Estimates, from a fitted model

Columns: ML-estimated fundamental band gap [electron volts]; ML-estimated volume per atom [Å³ per atom]; ML-estimated formation enthalpy [eV/atom]; ML-estimated room-temperature thermal conductivity [W/(m K)]; ML-estimated Debye characteristic temperature [K]
CdGa4Sb4Se 0.80 28.2 -0.29 4.8 243
Na2Zn2S2.82Se0.18 3.3 20.7 -1.14 1.5 300
CaNaSb 1.4 29.2 -0.91 2.2 267
Cs2In2Sn5Te12 1.0 37.5 -0.46 0.37 132
Rh0.08Ru0.92S2 1.3 14.71 -0.68 15 533
Cs2GeBr6 2.4 34.2 -1.38 0.53 121
Ga0.796In0.204As0.17Sb0.83 0.55 28.5 -0.22 4.8 258
Cd0.81Ni0.19S 1.9 22.3 -0.67 2.1 229
Zn0.92Cd0.08O 3.0 12.34 -1.75 14 405
KLaP4O12 7.8 13.77 -2.80 2.4 415
Pb0.71Ge0.29Se 0.34 27.4 -0.44 0.78 173
PtSeS (P-1, #2) 0.9 19.43 -0.38 15 226
LaCl2.85Br0.15 6.6 27.0 -2.76 1.1 231
Hf2NbGe2NO9 3.4 12.04 -2.68 2.1 435
CaAs0.1P0.9H5O6 (Cc, #9) 6.7 9.43 -1.86 1.3 450
TlAgS2 1.3 25.0 -0.19 1.1 169